Compound	Symmetry	Functional	Result
Cu7H5	Immm	ML-DFT (r2SCAN)	cohesive energy 3.14 eV/atom
ReTiB3	Cmcm	ML-r²SCAN+rVV10	maximum local moment m_max 0.245 Bohr magnetons
Pd2CuCo3Ta2S10	R3m	ML-DFT (r2SCAN)	imaginary dielectric function ε_2 (interband only) at 2 eV 11.1
GaZn3Pd8Co4	P4/mmm	ML-DFT (r2SCAN)	cohesive energy 3.97 eV/atom